Calculated results with some random noise added

approximate HSE06 predicts that the Se_Si-V_Si pair in diamond cubic Si (Fd-3m) has a binding energy with the Fermi level at the valence band's top of 1.61 eV.
approximate HSE06 predicts that the Ti_Hf-H_i pair in polar orthorhombic HfO2 has a location of ε(+1/0) above the valence band edge of 3.17 eV.